Crystal & Symmetry & Functional & Result \\
\hline
Na4Ni3Sn3Sb2O16 & Cm & ML-HSE06, on the structure from r2SCAN+U & electronic permittivity in HSE06 3.32 \\
CaMnO3 & Pnma & ML-HSE06 & electronic permittivity 6.95 \\
spinel ZnSc$_{2}$O$_{4}$ & - & ML-HSE06 & electronic permittivity 3.85 \\
intermetallic TiCoIrSn & F$\bar{4}$3m & ML-r2SCAN & electronic permittivity by r2SCAN 22.3 \\
K$_{2}$LiSbO$_{4}$ & P3m1 & ML-HSE06, on the structure from r2SCAN & electronic permittivity in HSE06 2.61 \\
Sr$_{3}$CaSc$_{6}$B$_{2}$O$_{16}$ & P1 & ML-HSE06 & electronic permittivity 3.62 \\
RbSbO3 & Pm & ML-r2SCANh & electronic permittivity 3.03 \\
Zr$_{2}$MoO$_{6}$ (zirconium molybdenum oxide) & Pm & ML-r2SCAN+U and HSE06 & electronic permittivity 5.48 \\
K14Rb2Na8AsP7O32 & C2/c & ML-r2SCAN & electronic permittivity 2.38 \\
Na$_{2}$Mg$_{3}$Cl$_{8}$ (sodium magnesium chloride) & R$\bar{3}$m & ML-HSE06 & electronic permittivity 2.50 \\
MoS$_{3}$ (molybdenum trisulfide) & Ama2 & ML-r2SCAN & electronic permittivity 7.62 \\
Fe3Rh7O15 & P63/mcm & ML-r2SCAN+U and PBEsol+U & electronic permittivity 12.1 \\
BaZnPtS$_{4}$ (barium zinc platinum sulfide) & I222 & ML-r2SCAN & electronic permittivity by r2SCAN 6.41 \\
MgZnMnF6 & P-31c & ML-HSE06 & electronic permittivity 2.18 \\
SbOsSe & P2$_{1}$/c & ML-r2SCAN & electronic permittivity by r2SCAN 17.3 \\
Sc$_{3}$O$_{3}$N & P2$_{1}$/m & ML-r2SCAN+U and HSE06 & electronic permittivity 5.08 \\
La$_{2}$In$_{2}$CSe$_{5}$ & P$\bar{1}$ & ML-r2SCAN & electronic permittivity by r2SCAN 8.5 \\
Sr$_{3}$SO$_{6}$ & R$\bar{3}$ & ML-r2SCAN & electronic permittivity 3.14 \\
LiCaP (lithium calcium phosphide) & P6$_{3}$/mmc & ML-r2SCAN & electronic permittivity 7.22 \\
K$_{2}$HgTiTe$_{4}$ (potassium mercury titanium telluride) & Pmm2 & ML-HSE06 & electronic permittivity 6.67 \\
Ba$_{3}$Nb$_{4}$O$_{13}$ (barium niobium oxide) & Pc & ML-r2SCAN & electronic permittivity 4.84 \\
Al$_{6}$W$_{3}$O$_{16}$ (aluminum tungsten oxide) & P$\bar{1}$ & ML-r2SCAN & electronic permittivity by r2SCAN 4.87 \\
PbSn$_{2}$Br$_{6}$ (lead tin bromide) & R$\bar{3}$m & ML-r2SCAN & electronic permittivity 4.84 \\
NaBO$_{2}$ (sodium metaborate) & P2$_{1}$ & ML-HSE06, on the structure from r2SCAN & electronic permittivity in HSE06 2.26 \\
Sr7Bi4O & C2/m & ML-r2SCAN & electronic permittivity by r2SCAN 8.1 \\
C$_{6}$H$_{14}$N$_{4}$O$_{4}$S & C2/c & ML-r2SCAN & electronic permittivity by r2SCAN 2.59 \\
H$_{13}$C$_{7}$Se$_{2}$IO$_{3}$ & F$\bar{4}$3m & ML-r2SCAN & electronic permittivity by r2SCAN 3.15 \\
Rb$_{3}$YV$_{2}$O$_{8}$ (rubidium yttrium vanadium oxide) & P$\bar{3}$m1 & ML-r2SCAN & electronic permittivity 3.13 \\
C2H5KRu3O3PS2 & P-1 & ML-r2SCAN and r2SCAN+rVV10 & electronic permittivity 5.44 \\
Mn$_{2}$InTaO$_{6}$ (manganese indium tantalum oxide) & R3 & ML-HSE06 & electronic permittivity 4.37 \\
LiCuHfSe$_{3}$ (lithium copper hafnium selenide) & Pnma & ML-r2SCAN & electronic permittivity by r2SCAN 8.5 \\
MgBeO2 & I-4m2 & ML-HSE06 & electronic permittivity 2.81 \\